These calculated values have been blurred a little, so none is exact.

The upper bound to the energy barrier for migration in three dimensions for migration of the Be interstitial in tin monoxide (#129, tetragonal, +2 charge state), according to approximate r²SCAN, is about 2.09 eV.
Based on approximate r²SCAN, the upper bound to the energy barrier for migration in three dimensions for migration of the Al interstitial in disilicon dinitride oxide (#36, orthorhombic, +1 charge state) is estimated at 3.22 eV.
For migration of the As interstitial in lanthanum oxide (#164, hexagonal, -1 charge state) (remark: The lowest form's or the saddle's largest moves, in the smaller cell and then in HSE06, add up to over 0.8 Å, so HSE06's value is less sure), we find the approximate r²SCAN upper bound to the energy barrier for migration in three dimensions to be about 0.5 eV.
With the approximate r²SCAN functional, the upper bound to the energy barrier for migration in three dimensions for migration of the Sn interstitial in yttrium oxyfluoride (#166, rhombohedral, +4 charge state) (remark: The r2SCAN search in the smaller supercell gave a path whose top lies 0.7 eV above this path's highest saddle in that same cell; In r2SCAN a form with the displaced host atom further from the guest, or the host further rearranged, lies up to 0.1 eV below the lowest compact form; In r2SCAN the search met a form with two or more host atoms on other elements' sites, 3.7 eV under the path's top; The r2SCAN search in 96 sites also met a path whose top is at only about 2.3 eV; The lowest form's or the saddle's largest moves, in the smaller cell and then in HSE06, add up to over 0.8 Å, so HSE06's value is less sure) works out to about 4.71 eV.
If approximate r²SCAN is used for migration of the La interstitial in yttrium fluoride (#62, orthorhombic, +3 charge state) (remark: In r2SCAN a form with the displaced host atom further from the guest, or the host further rearranged, lies up to 0.4 eV below the lowest compact form), the resulting upper bound to the energy barrier for migration in three dimensions is about 1.99 eV.
The value we adopt for the approximate r²SCAN upper bound to the energy barrier for migration in three dimensions of migration of the Hf interstitial in tungsten disulfide (#194, bulk 2H, neutral) (remark: In r2SCAN a form with the displaced host atom further from the guest, or the host further rearranged, lies up to 0.2 eV below the lowest compact form; If the spin changes on the way, to 2 unpaired electrons, the barrier in r2SCAN could be as low as 0.64 eV; If the spin changes on the way, to 2 unpaired electrons, the barrier in HSE06 could be as low as 0.69 eV) is 2.12 eV.
Our approximate r²SCAN estimate of the upper bound to the energy barrier for migration in three dimensions for migration of the Ga interstitial in yttrium fluoride (#62, orthorhombic, +1 charge state) is 0.94 eV.
